These calculated values have been blurred a little, so none is exact.

The approximate HSE06 value of the transition level below conduction band (+1/-1) for Ge on Al's site in wurtzite AlN (P63mc) is 0.44 eV.
Q: What is the approximate HSE06 transition level below conduction band (+4/+2) for a carbon substitutional on oxygen (C(O)) in bixbyite In2O3 (remark: the host may rearrange around C_O(+4))? A: 0.0 eV.
Result for a boron substitutional on silicon neighboring a carbon substitutional on nitrogen (B(Si)–C(N)) in β-Si3N4, approximate HSE06 level, transition level below conduction band (-1/-2): about 2.93 eV.
At the approximate HSE06 level, the transition level below conduction band (+2/0) for an oxygen substitutional on phosphorus neighboring an oxygen substitutional on phosphorus (O(P)–O(P)) in GaP (remark: the host may rearrange around O_P–O_P(0)) is 1.0 eV.
Turning to a hafnium substitutional on lanthanum neighboring interstitial oxygen (Hf(La)–O(i)) in hexagonal La2O3 (remark: the host may rearrange around Hf_La–O_i(-3)), the approximate HSE06 transition level below conduction band (-1/-3) amounts to -0.32 eV.
When Be on Al's site in wurtzite AlN (P63mc) is treated with approximate HSE06, the transition level below conduction band (0/-1) is 4.5 eV.
We report the approximate HSE06 transition level below conduction band (-5/-7) for C on Al's site next to a vacancy of Al in α-Al2O3 (R-3c) (remark: C_Al–v_Al(-5) may not be converged; the host may rearrange around C_Al–v_Al(-7); C_Al–v_Al(-7) may not be converged) as 0.39 eV.
The value we adopt for the approximate HSE06 transition level below conduction band (0/-1) of a vacant silicon site neighboring a hydrogen interstitial (Va(Si)–H(i)) in α-quartz SiO2 (P3_221) (remark: v_Si–H_i(-1) may not be converged) is about 4.23 eV.
For the transition level below conduction band (+1/0) for B on C's site next to a vacancy of Si in 3C-SiC (F-43m) (remark: B_C–v_Si(+1) can rearrange into a lower defect; B_C–v_Si(0) can rearrange into a lower defect), the approximate HSE06 value is 1.96 eV.
The approximate PBE0 number for the transition level below conduction band (-1/-2) of an aluminum substitutional on zirconium neighboring a vacant oxygen site (Al(Zr)–Va(O)) in m-ZrO2 (remark: at or just beyond a band edge in HSE06) is about 0.21 eV.
When a nitrogen substitutional on oxygen neighboring a nitrogen substitutional on oxygen (N(O)–N(O)) in cuprite (Cu2O) is treated with approximate HSE06, the transition level below conduction band (+1/0) is about 2.45 eV.
Turning to a carbon substitutional on boron neighboring a magnesium substitutional on boron (C(B)–Mg(B)) in h-BN (remark: C_B–Mg_B(-2) has rearranged away from the named sites), the approximate HSE06 transition level below conduction band (0/-2) amounts to 0.8 eV.
For indium at a substitutional site neighboring nitrogen at a substitutional site (In(Si)–N(Si)) in Si (remark: at or just beyond a band edge in HSE06), the transition level below conduction band (0/-1) at the approximate HSE06 level of theory is 0.09 eV.
Evaluating the transition level below conduction band (+1/0) for a gallium substitutional on indium neighboring a zinc substitutional on indium (Ga(In)–Zn(In)) in c-In2O3 (remark: the host may rearrange around Ga_In–Zn_In(+1)) with approximate HSE06 gives 2.09 eV.
Entry for a nitrogen substitutional on phosphorus neighboring a silicon substitutional on gallium (N(P)–Si(Ga)) in GaP: approximate HSE06 transition level below conduction band (+1/0) = 0.58 eV.
The value we adopt for the approximate HSE06 transition level below conduction band (+1/0) of a chlorine substitutional on oxygen neighboring a chlorine substitutional on oxygen (Cl(O)–Cl(O)) in cuprite Cu2O is about 1.12 eV.
[approximate HSE06] The transition level below conduction band (-5/-6) for a tungsten substitutional on hafnium neighboring interstitial oxygen (W(Hf)–O(i)) in HfZrO4 (Pc, an ordered alloy) (remark: W_Hf–O_i(-5) may not be converged; some electrons of W_Hf–O_i(-5) may be the host's own; W_Hf–O_i(-6) may not be converged; some electrons of W_Hf–O_i(-6) may be the host's own) is about 0.63 eV.
Going by approximate HSE06, the transition level below conduction band (+1/0) for Lu on Hf's site next to interstitial F in monoclinic HfO2 (P21/c) (remark: Lu_Hf–F_i(+1) can rearrange into a lower defect; the host may rearrange around Lu_Hf–F_i(+1); a lower state of Lu_Hf–F_i(+1) may be missing; Lu_Hf–F_i(0) can rearrange into a lower defect; the host may rearrange around Lu_Hf–F_i(0); Lu_Hf–F_i can rearrange into a lower defect) should be 5.22 eV.
